Estimated by a model fitted to DFT

{"formula": "bixbyite Y2O3", "case": "Zn in place of one Y atom beside Ca substituting for Y", "xc": "ML-estimated HSE06", "binding energy (positive if they attract) (between neutral defects) [eV]": 0.96}